Estimated by a model fitted to DFT

We ran ML-HSE06 on a sulfur–chlorine defect pair (S$_{\mathrm{Si}}$–Cl$_{\mathrm{C}}$) in 4H-silicon carbide (space group P6$_{3}$mc, #186) and found that its complex binding energy ((Cl$_{\mathrm{C}}$-S$_{\mathrm{Si}}$)$^{••}$ from Cl$_{\mathrm{C}}^{•}$ + S$_{\mathrm{Si}}^{•}$, isolated defects minus complex) is 1.96 eV.
We ran ML-predicted HSE06 on a nitrogen–zinc defect pair (N$_{\mathrm{i}}$–Zn$_{\mathrm{In}}$) in cubic indium oxide and found that its complex binding energy ((Zn$_{\mathrm{In}}$-N$_{\mathrm{i}}$)$^{×}$ from Zn$_{\mathrm{In}}$′ + N$_{\mathrm{i}}^{•}$, isolated defects minus complex) is 1.13 eV.
When a titanium–tantalum defect pair (Ti$_{\mathrm{Zr}}$–Ta$_{\mathrm{Zr}}$) in HZO (space group Pc, #7) (modeled as an ordered alloy) is calculated with ML-HSE06, the complex binding energy ((Ta$_{\mathrm{Zr}}$-Ti$_{\mathrm{Zr}}$)$^{×}$ from Ta$_{\mathrm{Zr}}^{•}$ + Ti$_{\mathrm{Zr}}$′, isolated defects minus complex) is 0.26 eV.
We ran ML-predicted HSE06 on a fluorine–nitrogen defect pair (F$_{\mathrm{i}}$–N$_{\mathrm{Se}}$) in 2H-tungsten diselenide (remark: shallow levels aren't counted) and found that its (-/2-) thermodynamic transition level above the valence band edge is 0.73 eV.
When interstitial nitrogen diffusion in cobalt (space group P6$_{3}$/mmc, #194) (hcp) is calculated with estimated r²SCAN, the migration barrier is 1.09 eV.
We ran ML-estimated HSE06 on a lithium–iron defect pair (Li$_{\mathrm{La}}$–Fe$_{\mathrm{Al}}$) in rhombohedral lanthanum aluminate (remark: shallow levels aren't counted) and found that its (0/-) thermodynamic transition level above the valence band edge is 0.85 eV.
We ran ML-estimated HSE06 on F on Te's site next to a vacancy of Te in zinc-blende CdTe (space group F-43m) and found that its complex binding energy ((F$_{\mathrm{Te}}$-Vac$_{\mathrm{Te}}$)′ from F$_{\mathrm{Te}}$′ + Vac$_{\mathrm{Te}}^{×}$, isolated defects minus complex) is 0.48 eV.
We ran surrogate HSE06 on a fluorine–scandium defect pair (F$_{\mathrm{i}}$–Sc$_{\mathrm{Si}}$) in alpha-quartz silica (space group P3$_{2}$21, #154) and found that its complex binding energy ((Sc$_{\mathrm{Si}}$-F$_{\mathrm{i}}$)$^{×}$ from Sc$_{\mathrm{Si}}^{×}$ + F$_{\mathrm{i}}^{×}$, isolated defects minus complex) is 1.67 eV.
We ran ML-r²SCAN on interstitial chromium diffusion in zirconia (space group P2$_{1}$/c, #14) (monoclinic, net charge +4) and found that its migration barrier is 2.18 eV.
We ran surrogate HSE06 on a scandium–arsenic defect pair (Sc$_{\mathrm{Ga}}$–As$_{\mathrm{Ga}}$) in IGZO (space group P2/m, #10) (modeled as an ordered alloy) and found that its complex binding energy (n-type limit, E$_{F}$ = E$_{c}$, isolated defects minus complex) is 0.12 eV.
When a vacancy–zinc defect pair (Vac$_{\mathrm{Si}}$–Zn$_{\mathrm{Si}}$) in zinc-blende SiGe (modeled as an ordered alloy) is calculated with ML-predicted HSE06, the complex binding energy (E$_{F}$ = E$_{v}$ + E$_{g}$/2, isolated defects minus complex) is 0.24 eV.
We ran surrogate HSE06 on interstitial sulfur diffusion in carbon (space group Fd$\bar{3}$m, #227) (diamond-cubic, doubly negative) and found that its migration barrier is 3.71 eV.
We ran surrogate HSE06 on a hydrogen–vacancy defect pair (H$_{\mathrm{i}}$–Vac$_{\mathrm{Si}}$) in sinoite (disilicon dinitride oxide) (remark: shallow levels aren't counted) and found that its (2-/3-) thermodynamic transition level above the valence band edge is 4.13 eV.
When a niobium–silver defect pair (Nb$_{\mathrm{Al}}$–Ag$_{\mathrm{Al}}$) in theta-alumina is calculated with ML-predicted HSE06, the complex binding energy (n-type limit, E$_{F}$ = E$_{c}$, isolated defects minus complex) is -0.07 eV.
We ran ML-HSE06 on a vacancy–iodine defect pair (Vac$_{\mathrm{Ga}}$–I$_{\mathrm{As}}$) in zinc-blende gallium arsenide (space group F$\bar{4}$3m, #216) and found that its complex binding energy (n-type limit, E$_{F}$ = E$_{c}$, isolated defects minus complex) is 2.39 eV.
When a selenium–potassium defect pair (Se$_{\mathrm{S}}$–K$_{\mathrm{W}}$) in tungstenite (tungsten disulfide) (space group P6$_{3}$/mmc, #194) is calculated with ML-estimated HSE06, the complex binding energy (neutral pair from neutral constituents, isolated defects minus complex) is 0.26 eV.
When an oxygen–barium defect pair (O$_{\mathrm{N}}$–Ba$_{\mathrm{Ga}}$) in alpha-gallium nitride is calculated with ML-estimated HSE06 (remark: shallow levels aren't counted), the (+/0) thermodynamic transition level above the valence band edge is 0.57 eV.
When a sodium–nitrogen defect pair (Na$_{\mathrm{Al}}$–N$_{\mathrm{As}}$) in zinc-blende aluminum arsenide is calculated with ML-HSE06, the complex binding energy ((N$_{\mathrm{As}}$-Na$_{\mathrm{Al}}$)$^{×}$ from N$_{\mathrm{As}}^{×}$ + Na$_{\mathrm{Al}}^{×}$, isolated defects minus complex) is 0.94 eV.
When C on O's site next to N on O's site in cubic Y2O3 (space group Ia-3) is calculated with ML-HSE06, the complex binding energy ((C$_{\mathrm{O}}$-N$_{\mathrm{O}}$)$^{•}$ from C$_{\mathrm{O}}^{••}$ + N$_{\mathrm{O}}$′, isolated defects minus complex) is 2.66 eV.
When a fluorine–bromine defect pair (F$_{\mathrm{O}}$–Br$_{\mathrm{O}}$) in wurtzite beryllium oxide is calculated with estimated HSE06, the complex binding energy ((Br$_{\mathrm{O}}$-F$_{\mathrm{O}}$)′′′′ from Br$_{\mathrm{O}}$′ + F$_{\mathrm{O}}$′′′, isolated defects minus complex) is 0.48 eV.
When Ge on Si's site next to interstitial vanadium (V, which isn't a vacancy) in beta-Si3N4 (space group P63/m) is calculated with ML-predicted HSE06 (remark: shallow levels aren't counted), the (2-/3-) thermodynamic transition level above the valence band edge is 5.75 eV.
We ran ML-estimated HSE06 on Zr migration by the vacancy mechanism in GaSb (space group F-43m) (zinc-blende, on Ga's site, paired with a vacancy of Ga, charge -2) and found that its migration barrier is 2.04 eV.
When a ruthenium–boron defect pair (Ru$_{\mathrm{Si}}$–B$_{\mathrm{Si}}$) in diamond cubic silicon is calculated with ML-estimated HSE06, the complex binding energy ((B$_{\mathrm{Si}}$-Ru$_{\mathrm{Si}}$)$^{×}$ from B$_{\mathrm{Si}}$′ + Ru$_{\mathrm{Si}}^{•}$, isolated defects minus complex) is 0.48 eV.
We ran surrogate r²SCAN on interstitial antimony diffusion in lithium tantalate (space group R3c, #161) (rhombohedral, singly positive) and found that its migration barrier is 1.17 eV.
We ran ML-estimated r²SCAN on interstitial lanthanum diffusion in tin monoxide (space group P4/nmm, #129) (tetragonal, triply positive) and found that its migration barrier is 1.13 eV.
We ran estimated HSE06 on C on Al's site next to Y on Al's site in wurtzite AlN (space group P63mc) and found that its complex binding energy ((C$_{\mathrm{Al}}$-Y$_{\mathrm{Al}}$)′′ from C$_{\mathrm{Al}}$′′ + Y$_{\mathrm{Al}}^{×}$, isolated defects minus complex) is 1.03 eV.
We ran ML-predicted HSE06 on a lithium–copper defect pair (Li$_{\mathrm{i}}$–Cu$_{\mathrm{i}}$) in wurtzite zinc oxide (remark: shallow levels aren't counted) and found that its (3+/2+) thermodynamic transition level above the valence band edge is 0.38 eV.
When a lutetium–fluorine defect pair (Lu$_{\mathrm{Hf}}$–F$_{\mathrm{O}}$) in ferroelectric orthorhombic hafnium oxide is calculated with estimated HSE06, the complex binding energy ((F$_{\mathrm{O}}$-Lu$_{\mathrm{Hf}}$)′′ from F$_{\mathrm{O}}$′ + Lu$_{\mathrm{Hf}}$′, isolated defects minus complex) is 0.22 eV.
When diffusion of tungsten-site boron via tungsten vacancies in tungsten (space group Im$\bar{3}$m, #229) (bcc) is calculated with ML-r²SCAN, the migration barrier is 1.82 eV.
We ran ML-HSE06 on a vacancy–strontium defect pair (Vac$_{\mathrm{Sn}}$–Sr$_{\mathrm{Sn}}$) in tetragonal rutile tin dioxide (remark: shallow levels aren't counted) and found that its (-/2-) thermodynamic transition level above the valence band edge is 1.77 eV.
When S on O's site next to Si on Ge's site in alpha-quartz GeO2 (space group P3121) is calculated with estimated HSE06 (remark: shallow levels aren't counted), the (+/0) thermodynamic transition level below the conduction band edge is 3.72 eV.
We ran ML-estimated r²SCAN on diffusion of oxygen-site fluorine via oxygen vacancies in scandium oxide (space group Ia$\bar{3}$, #206) (bixbyite, triply positive) and found that its migration barrier is 1.02 eV.